Machine-learning estimates, not calculations

Pnma IrSi(011) on Fm-3m Co(111) / surrogate r2SCAN+rVV10 / work of separation: 3.64 J/m²
Pd(111) on LaPO4(001) (monazite structure) / surrogate r2SCAN+rVV10 (remark: this method failed a lab check: a work of adhesion's change between two substrates) / work of separation: 0.9 J/m²
ζ-Fe2N-type W2C(101)/A15 W(111) interface / surrogate r2SCAN+rVV10 / work of separation: 6.39 J/m²
orthorhombic AuSn4(010)/CuAu-I-type MnPt(001) interface / surrogate r2SCAN+rVV10 / work of separation: 2.75 J/m²
orthorhombic FeP2(001)/trigonal CaMg2As2(0001) interface / surrogate r2SCAN+rVV10 / work of separation: 1.47 J/m²
HfO2(001) (Pbca)/zinc-blende BN(100) interface / surrogate r2SCAN+rVV10 / work of separation: 4.49 J/m²
I4/mmm WSi2(101) on Fm-3m GeTe(110) / surrogate r2SCAN+rVV10 (remark: this method failed a lab check: work of separation) / work of separation: 1.42 J/m²
Zr(0001)/C40-structured VSi2(0001) stack / surrogate r2SCAN+rVV10 (remark: this method has passed no lab check, and failed one on pairs that react) / work of separation: 4.04 J/m²
Fd-3m Ti2C(111) on Fm-3m Ir(111) / surrogate r2SCAN+rVV10 / work of separation: 6.27 J/m²
Li(110)/scheelite-structured CaWO4(112) stack / surrogate r2SCAN+rVV10 (remark: this method failed a lab check: a work of adhesion's change between two substrates) / work of separation: 1.14 J/m²
Fm-3m KCl(110) on Pnma YCrO3(001) / surrogate r2SCAN+rVV10 / work of separation: 0.65 J/m²
t-ZrO2(101)/hexagonal SrIn2P2(0001) interface / surrogate r2SCAN+rVV10 / work of separation: 0.99 J/m²
Fm-3m Cu(111) on Cmcm YGe3(010) / surrogate r2SCAN+rVV10 / work of separation: 2.58 J/m²
tetragonal TiAl3(101)/3C-Ag(111) interface / surrogate r2SCAN+rVV10 / work of separation: 2.51 J/m²
Rh(001) on Sr-ended SrZrO3(010) (orthorhombic perovskite structure) / surrogate r2SCAN+rVV10 (remark: this method failed a lab check: a work of adhesion's change between two substrates) / work of separation: 1.35 J/m²
hexagonal Ti(0001)/hexagonal Nb5N6(0001) interface / surrogate r2SCAN+rVV10 / work of separation: 5.8 J/m²
tetragonal BiOI(001)/layered perovskite Ca3Ti2O7(100) interface / surrogate r2SCAN+rVV10 / work of separation: 0.37 J/m²
tetragonal TiAl(001)/hexagonal MoC(10-10) interface / surrogate r2SCAN+rVV10 / work of separation: 6.96 J/m²
Pnma TiB(101) on Cmcm NiB(110) / surrogate r2SCAN+rVV10 / work of separation: 6.1 J/m²
P63/mcm Hf5Si3(0001) on Pnnm FeAs2(010) / surrogate r2SCAN+rVV10 (remark: this method failed a lab check: work of separation) / work of separation: 3.14 J/m²
Li(110)/fluorite-structured CeO2(111) stack / surrogate r2SCAN+rVV10 (remark: this method failed a lab check: a work of adhesion's change between two substrates) / work of separation: 2.08 J/m²
Pt(001)/B-ended aluminium diboride-structured TiB2(0001) stack / surrogate r2SCAN+rVV10 (remark: this method has passed no lab check, and failed one on pairs that react) / work of separation: 5.07 J/m²
cubic LaPd3(100)/cubic MgAu(100) interface / surrogate r2SCAN+rVV10 / work of separation: 3.15 J/m²
Fd-3m LiZn(100) on I4/mmm In(110) / surrogate r2SCAN+rVV10 / work of separation: 1.51 J/m²